Surrogate-model predictions

Q: What does ML-r2SCAN+rVV10 give for the ThTe (110)/Pd4Se (100) interface?
A: The ideal work of separation (W_sep) is 3.56 J m⁻².

Task: estimate the ML-r2SCAN+rVV10 result for the Tc (0001)/monoclinic Al2O3 (100) interface (remark: this method failed a lab check: work of separation).
Answer: ideal work of separation (W_sep) 1.04 J m⁻²